Predictions of a model fitted to DFT for materials that may not exist:

We ran ML-r2SCAN on the Sc3Si5/AlN (10-10) interface and found that its areal energy density of the interface is 1.39 J/m².

We ran ML-r2SCAN on the NiAs/GaP (100) interface and found that its areal energy density of the interface is 0.93 J/m².

We ran ML-r2SCAN on the Ni2Si/AlP (001) interface and found that its areal energy density of the interface is 1.44 J/m².

We ran ML-r2SCAN on the IrGa/β-Ga2O3 (100) interface and found that its areal energy density of the interface is 1.04 J/m².

We ran ML-r2SCAN on the TaNi2Ga/CdS (0001) interface and found that its areal energy density of the interface is 0.42 J/m².

We ran ML-r2SCAN on Ta2Co on Si(111) and found that its areal energy density of the interface is 0.13 J/m².

When the ZrCu5/ZnO (10-10) interface is calculated with ML-r2SCAN, the areal energy density of the interface is -0.65 J/m².

When ZrRh3 on diamond(110) is calculated with ML-r2SCAN, the areal energy density of the interface is 3.96 J/m².

We ran ML-r2SCAN on the Y2In/InGaP2 (110) interface and found that its areal energy density of the interface is -1.69 J/m².

When the LaGe/6H-SiC (0001) interface is calculated with ML-r2SCAN, the areal energy density of the interface is 1.78 J/m².

We ran ML-r2SCAN on the Ti3Au/AlSb (001) interface and found that its areal energy density of the interface is 0.62 J/m².

When the YCu5/CdSe (10-10) interface is calculated with ML-r2SCAN, the areal energy density of the interface is -0.35 J/m².

When the ScRu/F-terminated diamond (111) interface is calculated with ML-r2SCAN, the areal energy density of the interface is -5.21 J/m².

When Pt2Sn3 on Ge(001) is calculated with ML-r2SCAN, the areal energy density of the interface is 0.68 J/m².

When the Hf3Rh5/4H-SiC (0001) interface is calculated with ML-r2SCAN, the areal energy density of the interface is 1.57 J/m².

We ran ML-r2SCAN on the NiSi2/In2AsP (110) interface and found that its areal energy density of the interface is 0.96 J/m².

We ran ML-r2SCAN on the V3Ir/6H-SiC (000-1) interface and found that its areal energy density of the interface is 2.09 J/m².

When the TaV2/InP (100) interface is calculated with ML-r2SCAN, the areal energy density of the interface is -0.38 J/m².

When the ReB2/SiGe (100) interface is calculated with ML-r2SCAN, the areal energy density of the interface is 2.59 J/m².

When VGe2 on ZnS(001) is calculated with ML-r2SCAN, the areal energy density of the interface is 1.07 J/m².

When the RhPb2/SiGe (110) interface is calculated with ML-r2SCAN, the areal energy density of the interface is 0.28 J/m².

When the VB/Si (111) interface, with Hf segregation is calculated with ML-r2SCAN, the areal energy density of the interface is 1.40 J/m².

We ran ML-r2SCAN on the Yb3Si5/H-terminated diamond (100) interface and found that its areal energy density of the interface is 1.65 J/m².

When ScZn on Si(110), with segregated Ba is calculated with ML-r2SCAN, the areal energy density of the interface is 0.08 J/m².